Formula  Method  Remark  Electron tunneling barrier [eV]
a-Al0.5B0.5O0.91N0.39/GaN  ML-r2SCAN with hybrid band edges  a learned potential made the glass; this method failed a lab check  3.3
a-Ta0.9Hf0.1O2.45/single-layer MoSe2  ML-r2SCAN with hybrid band edges  a learned potential made the glass; this method failed a lab check  0.7
a-TiSe2/InAs  ML-r2SCAN with hybrid band edges  a learned potential made the glass; this method failed a lab check  1.9
a-Hf0.7In0.3O1.85/InGaAs2  ML-r2SCAN with hybrid band edges, after melting in r2SCAN  this method failed a lab check  1.7
amorphous Al0.8Nd0.2O1.5 on Ge  ML-r2SCAN with hybrid band edges  a learned potential made the glass; this method failed a lab check; 4f levels left out  2.9
a-Sr0.6Ta0.4O1.6/single-layer WSe2  ML-r2SCAN with hybrid band edges  a learned potential made the glass; this method failed a lab check  2.7
a-TmGaO3/SiGe  ML-r2SCAN with hybrid band edges  a learned potential made the glass; this method failed a lab check; 4f levels left out  1.1
a-Pr2Ti2O7/Ge  ML-r2SCAN with hybrid band edges  a learned potential made the glass; this method failed a lab check; 4f levels left out  2.2
a-TiHfO3/GaN  ML-r2SCAN with hybrid band edges  a learned potential made the glass; this method failed a lab check  0.9
a-Ga0.7Hf0.3O1.65/SiGe  ML-r2SCAN with hybrid band edges  a learned potential made the glass; this method failed a lab check  0.5
amorphous Hf0.6Ta0.4O1.89N0.21 on GaN  ML-r2SCAN with hybrid band edges  a learned potential made the glass; this method failed a lab check  1.3
amorphous Al0.7Zr0.3O1.2N0.3 on GaN  ML-r2SCAN with hybrid band edges  a learned potential made the glass; this method failed a lab check  1.7
amorphous Ta0.8Si0.2O2.4 on Si  ML-r2SCAN with hybrid band edges  a learned potential made the glass; this method failed a lab check  0.7
a-Sm0.9Ho0.1O1.5/single-layer MoS2  ML-r2SCAN with hybrid band edges  a learned potential made the glass; this method failed a lab check; 4f levels left out  3.2
a-Si0.6Er0.4O1.8/4H-SiC  ML-r2SCAN with hybrid band edges  a learned potential made the glass; this method failed a lab check; 4f levels left out  1.8
a-Si0.9Ge0.1O2/InGaAs2  ML-r2SCAN with hybrid band edges  a learned potential made the glass; this method failed a lab check  4.2